Machine-learning estimates, not calculations

crystal  method  remark  work per unit area to separate the interface into two free surfaces [J/m^2]
Tb(10-10)/ZrS(001) interface  surrogate r²SCAN+rVV10  -  2
Gd2BiO2(001)/KZnF3(110) interface  surrogate r²SCAN+rVV10  this method failed a lab check: work of separation  2.1
Nb(100)/Bi2MgO6(110) interface  surrogate r²SCAN+rVV10  this method failed a lab check: work of separation  8.2
NiTe2(0001)/V3Si(100) interface  surrogate r²SCAN+rVV10  -  2.5
Pm-3m Cu3Au(100) on P21/m PbTi3O7(100)  surrogate r²SCAN+rVV10  this method failed a lab check: work of separation  1.1
NdZn(100)/Nb2C(100) interface  surrogate r²SCAN+rVV10  -  3.3
Ag2MoO4(111)/hexagonal BN(0001) interface  surrogate r²SCAN+rVV10  -  0.4
ZrB2(10-11)/ScPt(111) interface  surrogate r²SCAN+rVV10  -  3.1
CuS2(110)/ThNiSn(110) interface  surrogate r²SCAN+rVV10  this method failed a lab check: work of separation  2.9
Hf(0001)/FeCo(110) interface  surrogate r²SCAN+rVV10  -  4.7
Cd(0001)/LaRh2(110) interface  surrogate r²SCAN+rVV10  -  2.3
Mo3Te4(01-12)/CdCl2(0001) interface  surrogate r²SCAN+rVV10  this method failed a lab check: work of separation  0.1
ZrRu(100)/NbTe4(110) interface  surrogate r²SCAN+rVV10  -  2.9
Fm-3m TaC(100) on P6/mmm LaZn5(10-10)  surrogate r²SCAN+rVV10  -  1.8
Pnma TiSi(210) on Fm-3m AcH2(111)  surrogate r²SCAN+rVV10  -  1.6
Fm-3m PtSn2(110) on R-3m Ca2AsI(10-14)  surrogate r²SCAN+rVV10  this method failed a lab check: work of separation  0.7
CuAl(001)/NaTmS2(10-14) interface  surrogate r²SCAN+rVV10  this method failed a lab check: work of separation  1.3
P63/mmc Ti2InN(0001) on C2/m Pt3Si(110)  surrogate r²SCAN+rVV10  -  5.5
PaAs(100)/Y3Ge5(011) interface  surrogate r²SCAN+rVV10  -  1.6
NbAu2(10-11)/RbCl(110) interface  surrogate r²SCAN+rVV10  this method failed a lab check: work of separation  0.7
Cmce Ga(100) on R-3m NaTmS2(0001)  surrogate r²SCAN+rVV10  this method failed a lab check: work of separation  0.6
I4/m Nb5Te4(100) on P-3m1 SiTe2(10-10)  surrogate r²SCAN+rVV10  -  0.7
Ta4AlC3(0001)/NbSe2(0001) interface  surrogate r²SCAN+rVV10  -  2.4
P4/mmm NbIr(101) on Pm-3m ErMg(110)  surrogate r²SCAN+rVV10  -  3.3
LaH2(110)/FeAs2(010) interface  surrogate r²SCAN+rVV10  this method failed a lab check: work of separation  1.4
W2C(111)/tetragonal MoO2(001) interface  surrogate r²SCAN+rVV10  -  3
R-3c LaCuO3(01-12) on P-4m2 Ga2AsP(001) [zincblende (100)]  surrogate r²SCAN+rVV10  this method failed a lab check: work of separation  3.1
Cu(111)/YAg(100) interface  surrogate r²SCAN+rVV10  -  3
LaScO3(100)/ScF3(110) interface  surrogate r²SCAN+rVV10  -  2.1
ZrC(100)/Cr2AlC(0001) interface  surrogate r²SCAN+rVV10  -  3.8
K2HgO2(001)/BaCeO3(010) interface  surrogate r²SCAN+rVV10  -  0.8
CdSnP2(110)/KTbS2(0001) interface  surrogate r²SCAN+rVV10  -  0.3